Approximate values: calculated results with some random noise added.

In the approximate r2SCAN (VASP, relaxed, k points: 6) description of B for Si in plane 5 (site 2, with 4 Si as neighbours) at a contact of amorphous Ti0.50Si0.50 on Si, sample 20, the segregation energy from the bulk is -0.4 eV.
Q: What is the approximate HSE06 metastable transition level below conduction band (-1/-2) for the Mg_{Si}-P_{Si} associate in beta-Si₃N₄? A: 0.4 eV.
Q: What is the approximate HSE06+SOC shift of the electron barrier for the arsenic dopant replacing silicon at site 1 of atomic plane 2 (coordinated by 4 Si) at the interface between silicon and amorphous Ti₀.₅₀Si₀.₅₀, sample 14? A: 0.06 eV.
Checked the approximate r²SCAN energy relative to the main interface site (in place of Ge, in the third atomic layer of Ge) for GaAs on Ge(001) with Sb incorporated on Ge sites at the interface (1.55×10¹⁴ atoms/cm²) and got 0.1 eV.
The partition energy (inside Si less inside Si0.75Ge0.25) that approximate HSE06 assigns to the Si-on-Si₀.₇₅Ge₀.₂₅(001) heterojunction with As incorporated on an interfacial Ge or Si lattice site (1.66×10¹⁴ atoms/cm²) (remark: the alloy is an ordered stand-in) is about -0.07 eV.
With exchange and correlation described by approximate r2SCAN+rVV10, the unrelaxed work of separation for 1L PbI₂ contacted by Ca₂N (remark: the sheet didn't stay whole) is 3.0 J/m².
Method: approximate HSE06; property: transition level above valence band (-1/-2); structure: the Sn_{In}-Vac_{In} associate in CuAu-I ordered InGaAs₂ (modeled as an ordered alloy) (remark: Sn_In–v_In can rearrange into a lower defect); value: about 0.9 eV.
For a film of cubic NbN(100) on Si₃Ge(112) [diamond structure (110)] (remark: this method failed a lab check: a barrier's change between two metals on one substrate), the hole barrier at the approximate r2SCAN+rVV10 with HSE06 band edges level of theory is 0.30 eV.
For the energy relative to the main interface site (in place of Ge, in the third atomic layer of Ge) for B in place of Ge at the interface of GaAs on Ge(001) (1.55×10¹⁴ per cm²), the approximate r²SCAN value is about 0.1 eV.
Next is the O_{C}-P_{C} associate in C (Fd3̄m), where approximate HSE06 puts the transition level above valence band (+1/0) at 2.2 eV.
What does approximate HSE06 give for the segregation energy (from the interior of Ge) of Te in place of Ge or Si at the interface of Ge on Si0.25Ge0.75(001) (1.59×10¹⁴ per cm²) (remark: the alloy is an ordered stand-in)? about 0.0 eV.
